# Neural-network predictions for materials that may not exist

The (010) surface plane of Nb$_{3}$Ti$_{2}$B$_{6}$ [Cmmm] was studied in an ML model of the study of adsorption in HSE06 (starting from r2SCAN's structures), where its HSE06-calculated oxygen adsorption energy ΔE_O equals -2.53 eV.
Within ML-r2SCAN+rVV10, amorphous Mg55Al34P11 oxide (remark: a learned potential made the glass) is found to have a Young's modulus (Y) of 120 GPa.
amorphous Te41Ta35Y24 oxynitride with 26% N was studied in ML-HSE06 (remark: a learned potential made the glass), where its predicted band gap E$_{g}$ including band-tail states equals 3.16 eV.
AlAs0.5P0.3125Sb0.1875/Al0.6875Ga0.3125As0.4375P0.5625 on GaAs0.25P0.75(110) was studied in ML-HSE06 + spin-orbit coupling (remark: this method failed a lab check), where its valence band lineup (AlAs$_{0.5}$P$_{0.3125}$Sb$_{0.1875}$ measured from Al$_{0.6875}$Ga$_{0.3125}$As$_{0.4375}$P$_{0.5625}$) equals 0.51 eV.
Pd$_{2}$CaAsP [I4mm] was studied in ML-r²SCAN, where its formation enthalpy equals -0.87 eV/atom.
monolayer MoSi2N4 on Ni(111) was studied in ML-r2SCAN+rVV10, where its energy per unit area to separate the interface into unrelaxed slabs equals 0.52 J/m².
Within ML-r2SCAN+rVV10, Mn2TaSe6 [C2/m] is found to have a bulk modulus B$_{0}$ of 33.7 GPa.
ZnAu$_{6}$Mg [P4/mmm] was studied in ML-r²SCAN, where its shear elastic modulus equals 20.7 GPa.
The (110) surface plane of FeIr$_{2}$As [Fm$\bar{3}$m] was studied in ML-RPBE, where its *HCOO adsorption energy ΔE from RPBE equals -0.84 eV.
Within ML-r2SCAN+rVV10 with HSE06 band edges, monolayer GeS on Ni(100) (remark: this method failed a lab check) is found to have a Φ$_{Bn}$ of 0.88 eV.
Nb3Te4 on AlP(001) was studied in ML-r²SCAN, where its interfacial energy equals 0.98 J/m².
amorphous Si73Ti18Sc9 oxide was studied in ML-r²SCAN (remark: a learned potential made the glass), where its formation energy equals -3.00 eV/atom.
Within ML-r2SCAN+U and PBEsol+U, GaFeAg$_{2}$O$_{4}$ [P$\bar{3}$m1] is found to have a high-frequency dielectric constant of 7.40.
Within ML-r2SCAN+rVV10, potassium tetraselenoantimonate [P$\bar{1}$] is found to have a predicted band gap E$_{g}$ of 1.80 eV.
Within ML-r²SCAN, Nd3Sc4Ni4Ag2Sn7 [Cmmm] is found to have a bulk modulus B$_{0}$ of 90 GPa.
Within ML-r²SCAN, AlTiHf$_{2}$B$_{8}$ [P6/mmm] is found to have a shear elastic modulus of 194 GPa.